| Compound | Space group | Theory | Birefringence δ |
|---|---|---|---|
| Cu2In2TeS3 | C2 | ML-HSE06 hybrid DFT | 0.048 |
| Sn$_{5}$Sr$_{6}$Ba$_{4}$S$_{12}$O$_{8}$ | P2$_{1}$ | ML-HSE06 hybrid DFT | 0.055 |
| Ca$_{2}$Mg$_{3}$Ge$_{5}$W$_{5}$O$_{30}$ | P$\bar{1}$ | ML-HSE06 hybrid DFT | 0.127 |
| SrCaMgSbAs | Cmc21 | ML-r2SCAN and r2SCAN+rVV10 | 0.049 |
| Sc$_{4}$Si$_{3}$SnS$_{13}$ | Pm | ML-r2SCAN meta-GGA | 0.214 |
| YSiTe$_{3}$ | P$\bar{3}$1m | ML-r2SCAN and r2SCAN+rVV10 | 0.493 |
| LiTi$_{2}$P$_{3}$O$_{12}$ | R$\bar{3}$ | ML-HSE06 hybrid DFT | 0.027 |
| GdSbO3 | R3m | ML-HSE06 hybrid DFT | 0.044 |
| Na5P3O10 | C2/c | ML-r2SCAN, of the electrons alone, at long wavelengths | 0.016 |
| CsTlSe$_{2}$ | R$\bar{3}$m | ML-PBEsol, of the electrons alone, at long wavelengths | 0.571 |
| Zn$_{2}$SrO$_{3}$ | Immm | ML-HSE06 hybrid DFT | 0.031 |
| LuFeF$_{5}$ | C2/c | ML-HSE06, on the structure from r2SCAN+U, of the electrons alone, at long wavelengths | 0.021 |
| KCa$_{4}$V$_{3}$O$_{12}$ | Fmm2 | ML-r2SCAN, of the electrons alone, at long wavelengths | 0.033 |
| ScNb$_{3}$Ge$_{6}$Bi$_{2}$O$_{24}$ | Pmn2$_{1}$ | ML-r2SCAN meta-GGA | 0.090 |
| Ga2SiO5 | C2/c | ML-PBE0, of the electrons alone, at long wavelengths | 0.025 |
| LaBO3 | R-3 | ML-r2SCAN meta-GGA | 0.081 |
| Ba3SeO2 | P-3m1 | ML-HSE06 hybrid DFT | 0.013 |
| Ba$_{3}$Si$_{2}$O$_{7}$ | P2$_{1}$/c | ML-r2SCANh, of the electrons alone, at long wavelengths | 0.018 |
| Sr3Ge2O7 | Imm2 | ML-HSE06 hybrid DFT | 0.027 |
| SmKTe$_{2}$ | R$\bar{3}$m | ML-r2SCAN and r2SCAN+rVV10 | 0.413 |
| Bi$_{2}$VS$_{6}$ | P1 | ML-HSE06 hybrid DFT | 0.572 |
| Cl$_{2}$O$_{3}$ | P2$_{1}$2$_{1}$2$_{1}$ | ML-HSE06 hybrid DFT | 0.292 |
| RbAl5S8 | C2/m | ML-HSE06 hybrid DFT | 0.071 |
| AlTi2O5F | I4/m | ML-HSE06 hybrid DFT | 0.160 |